Surrogate-model predictions

We ran ML-estimated HSE06 on substitutional iron on the aluminum sublattice next to an aluminum vacancy in α-Al2O3 (remark: shallow levels aren't counted) and found that its 0/-1 level relative to the VBM is 1.28 eV. When one As atom in place of a host O atom and one Ca atom in place of a host Hf atom side by side in monoclinic HfO2 (space group P21/c) is calculated with ML-HSE06 (remark: shallow levels aren't counted), the -2/-3 charge-state transition energy above the VBM is 3.17 eV. We ran ML-predicted HSE06 on interstitial F directly beside B substituting for Si in 4H-SiC (remark: shallow levels aren't counted) and found that its 0/-2 charge-state transition energy above the VBM is 2.16 eV. We ran ML-HSE06 on the Ga_Si substitutional defect immediately neighbouring the Ga_Hf substitutional defect in hafnon, HfSiO4 (remark: shallow levels aren't counted) and found that its E(0/-1) − E_VBM is 0.98 eV. When the nearest-neighbour configuration of interstitial Ni and P at a site normally held by Ge in zinc-blende SiGe (space group F-43m) (an ordered alloy) is calculated with ML-estimated HSE06 (remark: shallow levels aren't counted), the 0/-1 thermodynamic level (from VBM) is 1.1 eV. When the Br_Sb-V_Sb complex in GaSb-I is calculated with ML-estimated HSE06 (remark: shallow levels aren't counted), the (0/-1) level measured from the valence band maximum is 0.63 eV. We ran estimated HSE06 on Mo on the Ga site next to a N atom occupying an O site in β-Ga2O3 (remark: shallow levels aren't counted) and found that its E(+4/+2) − E_VBM is 0.5 eV. When a single C atom replacing Zr as a nearest neighbour of the N interstitial in monoclinic ZrO2 is calculated with ML-HSE06 (remark: shallow levels aren't counted), the E(-1/-2) − E_VBM is 3.58 eV. When a vacancy on the N sublattice immediately neighbouring one In atom in place of a host Ga atom in wurtzite GaN is calculated with ML-estimated HSE06 (remark: shallow levels aren't counted), the transition level for +2/+1 relative to the VBM is 0.21 eV. When gallium substituting for germanium next to an extra, interstitial chlorine atom in α-quartz GeO2 is calculated with ML-HSE06 (remark: shallow levels aren't counted), the transition level above valence band (+1/0) is 0.6 eV. We ran surrogate HSE06 on a nearest-neighbor pair of Li substituting for In and a Li_In substitution in bixbyite In2O3 (space group Ia-3) (remark: shallow levels aren't counted) and found that its -3/-4 charge-state transition energy above the VBM is 2.55 eV. We ran ML-estimated HSE06 on a single Zn vacancy in the first coordination shell of substitutional Zn on the Ga site in InGaZnO4 (space group P2/m) (an ordered alloy) (remark: shallow levels aren't counted) and found that its thermodynamic -2/-3 level above the valence band is 1.67 eV.